Estimates, from a fitted model

ML-estimated ionization energy [eV]
SrZn0.6Mg1.4P2 | 4.5
V4SiTe4 | 5.2
Cu3Bi0.75V0.25S3 | 5.0
CdHg(SeCeN)4 | 5.0
YSi8O6F4 | 6.3
Sc4S3N2 | 5.6
CoPSe3 | 5.7
TlBr3 | 7.7
P2S3 | 6.5
ZrS0.42Se1.58 | 6.4
NaMnTeCl | 5.5